Mg$_6$MnIr in Pmm2 / ML-r²SCAN / resistivity–mean free path product along the worst axis 26.6 ×10⁻¹⁶ Ω m²
Y$_2$TiAu$_3$Al$_4$ in P-4m2 / ML-r²SCAN / resistivity–mean free path product along the worst axis 57 ×10⁻¹⁶ Ω m²
Li$_5$Zr in P1 / ML-r²SCAN / resistivity–mean free path product along the worst axis 47.0 ×10⁻¹⁶ Ω m²
Y$_6$Sn$_2$BiSe$_3$ in C2/m / ML-r2SCAN+rVV10 / resistivity–mean free path product along the worst axis 40.6 ×10⁻¹⁶ Ω m²
Sr$_5$RuIn$_2$ in Pbam / ML-r²SCAN / resistivity–mean free path product along the worst axis 66 ×10⁻¹⁶ Ω m²
Zn$_4$Ga$_3$Al$_4$ in Amm2 / ML-r²SCAN / resistivity–mean free path product along the worst axis 8.4 ×10⁻¹⁶ Ω m²
Sb2Pd3Ga5 in Ibam / ML-r²SCAN / resistivity–mean free path product along the worst axis 30.0 ×10⁻¹⁶ Ω m²
Ti$_2$W$_4$Al$_3$P$_3$ in C2/c / ML-r²SCAN / resistivity–mean free path product along the worst axis 30.7 ×10⁻¹⁶ Ω m²
Sn$_3$GeBi$_2$ in Imm2 / ML-r²SCAN / resistivity–mean free path product along the worst axis 18.8 ×10⁻¹⁶ Ω m²
Sr$_2$IrAgP in P4/mmm / ML-r²SCAN / resistivity–mean free path product along the worst axis 41.5 ×10⁻¹⁶ Ω m²
Pd$_2$Au$_3$Ga in C2/c / ML-r²SCAN / resistivity–mean free path product along the worst axis 15.2 ×10⁻¹⁶ Ω m²
Sm$_2$Co$_7$B$_3$ in P6/mmm / ML-r²SCAN / resistivity–mean free path product along the worst axis 33.7 ×10⁻¹⁶ Ω m²
Sr$_4$RhCu$_3$ in Pmm2 / ML-r²SCAN / resistivity–mean free path product along the worst axis 44.0 ×10⁻¹⁶ Ω m²
Ba$_6$Mg$_3$MnAl$_{12}$Zn$_{12}$ in P-4m2 / ML-r²SCAN / resistivity–mean free path product along the worst axis 45.9 ×10⁻¹⁶ Ω m²
La$_2$Mg$_4$RhAg in Amm2 / ML-r²SCAN / resistivity–mean free path product along the worst axis 41.6 ×10⁻¹⁶ Ω m²
Ba2SiRu3C12 in P-1 / ML-r²SCAN / resistivity–mean free path product along the worst axis 157 ×10⁻¹⁶ Ω m²
tetragonal zinc aluminum gold nitride (ZnAl2AuN) in P4/mmm, No. 123 / ML-r²SCAN / resistivity–mean free path product along the worst axis 21.1 ×10⁻¹⁶ Ω m²
La$_3$ZnSi$_3$ in C2/m / ML-r²SCAN / resistivity–mean free path product along the worst axis 58 ×10⁻¹⁶ Ω m²
MoGeAs in C2/m / ML-r²SCAN / resistivity–mean free path product along the worst axis 177 ×10⁻¹⁶ Ω m²
La$_2$W$_2$N$_5$H in Amm2 / ML-r²SCAN / resistivity–mean free path product along the worst axis 79 ×10⁻¹⁶ Ω m²
Sc2Ag5Mg5 in Pmmm / ML-r²SCAN / resistivity–mean free path product along the worst axis 16.0 ×10⁻¹⁶ Ω m²
HfZn2 in Imma / ML-r²SCAN / resistivity–mean free path product along the worst axis 17.6 ×10⁻¹⁶ Ω m²
Y$_3$CoRh$_2$ in P4/mmm / ML-r²SCAN / resistivity–mean free path product along the worst axis 25.6 ×10⁻¹⁶ Ω m²
Cu$_2$Mg$_5$Se in Pbam / ML-r²SCAN / resistivity–mean free path product along the worst axis 25.4 ×10⁻¹⁶ Ω m²
Sc6P2TeSe3 in C2/m / ML-r²SCAN / resistivity–mean free path product along the worst axis 45.1 ×10⁻¹⁶ Ω m²
BaPd$_2$Si$_3$ in P-1 / ML-r²SCAN / resistivity–mean free path product along the worst axis 39.4 ×10⁻¹⁶ Ω m²
Ba$_8$CuO$_2$ in C2/m / ML-r2SCAN+rVV10 / resistivity–mean free path product along the worst axis 85 ×10⁻¹⁶ Ω m²
Zr$_3$Co$_2$Si$_4$ in C2/m / ML-r²SCAN / resistivity–mean free path product along the worst axis 47.9 ×10⁻¹⁶ Ω m²
Ba$_4$MgAu in P2$_1$/m / ML-r²SCAN / resistivity–mean free path product along the worst axis 54 ×10⁻¹⁶ Ω m²
RuIrP$_2$ in P2$_1$/m / ML-r²SCAN / resistivity–mean free path product along the worst axis 50 ×10⁻¹⁶ Ω m²
Ti5MnGa6 in P2/m / ML-r²SCAN / resistivity–mean free path product along the worst axis 26.1 ×10⁻¹⁶ Ω m²
ReTcC in P63mc / ML-r²SCAN / resistivity–mean free path product along the worst axis 13.6 ×10⁻¹⁶ Ω m²